crystal	space group	system	theory	remark	result
amorphous Ta0.52Zn0.37Y0.11O1.835	-	-	ML-r2SCAN meta-GGA	a learned potential made the glass	static relative permittivity 17.9
CaF2 (110) (Fm-3m)/MgNb2O6 (100) (Pbcn)	-	-	ML-r²SCAN+rVV10 with HSE06 band edges	-	valence band step from MgNb2O6 to CaF2 -1.95 eV
Cd0.75Mg0.25S0.4375Se0.5625–Zn0.1875Cd0.8125Se0.375Te0.625 heterointerface, strained to ZnTe (110)	-	-	ML-HSE06 with spin–orbit coupling	this method failed a lab check	conduction band step from Cd0.75Mg0.25S0.4375Se0.5625 to Zn0.1875Cd0.8125Se0.375Te0.625 0.28 eV
strontium iridium antimonide (SrIrSb2)	P21/c, no. 14	-	ML-r2SCAN meta-GGA	-	heat of formation -0.71 eV/atom
HfZn2 on diamond(110)	-	-	ML-r²SCAN with HSE06 band edges	this method failed a lab check	barrier height ΦBn 4.28 eV
Zr3Rh4	R-3	Rh and Zr on each other's sites, charge: 0	ML-r2SCAN meta-GGA	-	defect formation energy E_form of a closely spaced antisite pair 1.73 eV
barium manganese germanide (BaMnGe4)	Pmma, no. 51	(001)-oriented surface	ML-r2SCAN meta-GGA	-	WF 2.15 eV
Ti3Sb3P	C2/m, no. 12	-	ML-r²SCAN+rVV10	-	bulk modulus B 94 GPa
BaS (100) (Fm-3m)/SnO2 (101) (P42/mnm), lattice match 3	-	-	ML-r²SCAN+rVV10 with HSE06 band edges	-	valence band step from SnO2 to BaS 1.61 eV
amorphous SnMgOxNy (Sn:Mg = 91:9, O:N = 80:20)	-	-	ML-r²SCAN with HSE06's shift	a learned potential made the glass; this method failed a lab check	predicted Tauc gap 2.15 eV
magnesium strontium cobalt oxide (MgSrCo2O6)	P-1, no. 2	-	ML-HSE06 hybrid DFT	-	predicted electronic band gap 2.79 eV
LaAl4Ga5Pd5Au	P1, no. 1	-	ML-r2SCAN meta-GGA	-	plasma frequency 4.23 eV